At the ML-r2SCAN+rVV10 with HSE06 band edges level, Ni(111) on CaWO4(112) (scheelite structure) shows a Φ$_{Bn}$ of 1.42 eV.
At the ML-r2SCAN+rVV10 level, monolayer HfSe2 on Pt(100) shows a work per unit area to rigidly separate the interface of 1.46 J/m2.